formula; space group; case; theory; remark; result
Y₃TiCuGe; P4/mmm, #123; Ge diffusing interstitially, path: the easiest; ML-r2SCAN on a learned potential's paths; -; migration barrier 0.82 eV
La4CuAu3; Pmm2; -; ML-DFT (r2SCAN); -; plasma frequency 3.69 eV
CaMnZnP2; P21/c; Mn vacancy, in the growth that favours it most; ML-r2SCAN with HSE06 band edges; further charges may be stable; formation energy with Fermi level in mid gap 0.84 eV
Tl₂(IO₃)₃; P1̄, #2; -; ML-DFT (r2SCAN); without LO-TO splitting; top optical phonon 792 cm-1
WN (0001) grown on CuGaS₂ (101); -; -; ML-r2SCAN+rVV10; this method failed a lab check; work of separation 2.75 J/m²
Lu2CaMnO6; R-3; (0001) surface; an ML model of the study of adsorption in HSE06 (starting from r2SCAN+rVV10's structures); -; adsorption energy of CO by HSE06 -0.54 eV
Tm₂Ir₃Ge₅(001) surface; C2/c, #15; -; ML-RPBE; -; adsorption energy of O by RPBE -0.22 eV
Ba₈IrCu₂; C2/m, #12; -; ML-r2SCAN+rVV10; -; bulk modulus 10.7 GPa
K₂ZnF₄; C222, #21; -; ML-DFT (r2SCAN); -; shear modulus 19.1 GPa
Ba₂CoFePO₃; P4/nmm, #129; -; ML-DFT (r2SCAN); -; bulk modulus 93 GPa
Ru; P6₃/mmc, #194; dilute Ge impurity; ML-DFT (r2SCAN); -; heat of solution from its element 0.22 eV
Rb₂TiW₃O₁₂(0001) surface; R3̄m, #166; -; an ML model of the study of adsorption in HSE06+D4 (starting from r2SCAN's structures); -; adsorption energy of NH3 by HSE06+D4 -1.34 eV
CuSiAsS; R3m, #160; -; ML-HSE06 + SOC; -; mean electron mass 0.32 m_e
Zr(H2CsO4)(CsO4)·2H2O; P21; -; ML-r2SCAN and r2SCAN+rVV10; -; static permittivity 6.8
Mn₅Zn₅InCo₆Ir₁₈(110) surface; Pbam, #55; -; ML-BEEF-vdW, on RPBE's structures; -; adsorption energy of H by BEEF-vdW -0.54 eV
amorphous Co₀.₀₃B₀.₂₅C₀.₇₂; -; -; ML-DFT (r2SCAN); "a learned potential made the glass; the modulus is about 15% above a fully relaxed glass's"; Young's modulus 213 GPa
Ba2LaHfO6; C2/m; (20-1) surface; ML-DFT (r2SCAN); -; work function 4.62 eV
Ti₂RuSi₂; P4/mbm, #127; -; ML-DFT (r2SCAN); -; shear modulus 117 GPa
amorphous Si₀.₆₈Zr₀.₃₂O₂; -; -; ML-DFT (r2SCAN); a learned potential made the glass; static dielectric constant 7.09
amorphous Zr₀.₄₃P₀.₃₂Hf₀.₂₅O₂.₁₆; -; -; ML-DFT (r2SCAN); a learned potential made the glass; static dielectric constant 13.4
CsBa₂Ta₃O₁₀; Cm, #8; -; ML-DFT (r2SCAN); -; electronic permittivity 4.21
Li₂Ge₆O₁₃; C2/m, #12; -; ML-r2SCANh; -; static permittivity 11.5
LiO₃; Imm2, #44; -; ML-DFT (r2SCAN); -; estimated band gap 1.39 eV
Zr₈O₃C(111) surface; P2/m, #10; -; ML-DFT (r2SCAN); -; surface energy 1.87 J/m2